Surrogate-model predictions

Crystal & Space group & Case & Functional & Result \\
\hline
o-HfO2 & Pca21 & nearest-neighbor pair of titanium in place of one hafnium atom and a Ta_Hf substitution & ML-predicted HSE06 & binding energy for Ta_Hf(+1) + Ti_Hf(0) → Ta_Hf–Ti_Hf(+1) 0.15 eV \\
β-Si3N4 & - & 1NN complex of C at a site normally held by Si with a single K interstitial & ML-HSE06 & reaction energy gain for C_Si(0) + K_i(+1) → C_Si–K_i(+1) 0.77 eV \\
4H-SiC & - & aluminum on the carbon site paired with an extra, interstitial sodium atom & ML-HSE06 & pair binding energy at total charge +1 0.5 eV \\
Si-I & - & silver replacing a silicon atom next to a phosphorus atom occupying a silicon site & estimated HSE06 & binding energy (positive if they attract) (Ag_Si(-1) + P_Si(+1) → Ag_Si–P_Si(0)) 1.16 eV \\
bixbyite In2O3 & - & nearest-neighbor pair of titanium in place of one indium atom and nitrogen in place of one oxygen atom & ML-predicted HSE06 & energy gain upon N_O(+2) + Ti_In(+1) → N_O–Ti_In(+3) -0.14 eV \\
InGaZnO4 & P2/m & Li on the Zn site next to Ta at a Zn site, an ordered alloy & ML-HSE06 & binding energy for Li_Zn(-1) + Ta_Zn(+3) → Li_Zn–Ta_Zn(+2) 1.25 eV \\
wurtzite GaN & P63mc & Re on Ga's site next to a vacancy of N & ML-HSE06 & binding energy for Re_Ga(0) + v_N(+1) → Re_Ga–v_N(+1) 1.17 eV \\
θ-Al2O3 & - & Mo_Al substitution next to Zr in place of one Al atom & ML-predicted HSE06 & binding energy at E_F = the conduction band's bottom 0.84 eV \\
β-Ga2O3 & C2/m & zirconium on the gallium site beside molybdenum replacing a gallium atom & estimated HSE06 & binding energy evaluated at the host's own trapped hole's level -1.79 eV \\
α-quartz SiO2 & - & nearest-neighbour pair of substitutional Ag on the Si site and a single Na interstitial & estimated HSE06 & binding energy of the -2 complex 3.15 eV \\
BN & F-43m & H interstitial next to Zr at a site normally held by B & ML-predicted HSE06 & binding energy of the complex formed via Zr_B(+1) + H_i(-1) → Zr_B–H_i(0) 2.51 eV \\
zinc-blende GaAs & F-43m & As on Ga's site next to interstitial Li & ML-HSE06 & binding energy (positive if they attract) (As_Ga(0) + Li_i(+1) + 2 e⁻ → As_Ga–Li_i(-1)) 0.37 eV \\